Neural-network predictions for possibly hypothetical materials

Task: estimate the ML-r2SCAN meta-GGA result for Bi<sub>3</sub>GaIn<sub>3</sub>Se [No. 71].
Answer: ρ(300 K) 56 μΩ·cm

Task: estimate the ML-r2SCAN meta-GGA result for GaBO3 [Amm2].
Answer: K<sub>0</sub> 145 GPa

Q: What does ML-r2SCAN+rVV10 give for amorphous hafnium boron silicon oxide (Hf<sub>0.37</sub>B<sub>0.33</sub>Si<sub>0.3</sub>O<sub>1.835</sub>) (remark: a learned potential made the glass)?
A: The formation energy per atom (E<sub>form</sub>) is -3.1 eV atom⁻¹.

Q: What does ML-DFT (PBEsol) give for In<sub>5</sub>CuPtSr [No. 44]?
A: The enthalpy of formation is -0.4 eV atom⁻¹.

Q: What does ML-r2SCAN+rVV10 with HSE06 band edges give for LuMg(100) deposited on Ga<sub>2</sub>AsP(001) [zincblende (100)] (remark: this method failed a lab check)?
A: The electron injection barrier is 0.9 eV.

Q: What does ML-r2SCAN+rVV10 with HSE06 band edges give for a KMgF<sub>3</sub>(100)/ThS<sub>2</sub>(100) junction?
A: The valence band offset E<sub>v</sub>(KMgF<sub>3</sub>) − E<sub>v</sub>(ThS<sub>2</sub>) is -3.0 eV.

Task: estimate the ML-r2SCAN+rVV10 with HSE06 band edges result for In(101) bonded to Li<sub>3</sub>PO<sub>4</sub>(010) (lithiophosphate structure).
Answer: electron injection barrier 4.1 eV

Q: What does ML-HSE06+D3 give for SiIr<sub>3</sub>Se<sub>10</sub> [No. 97]?
A: The predicted energy band gap is 0.0 eV.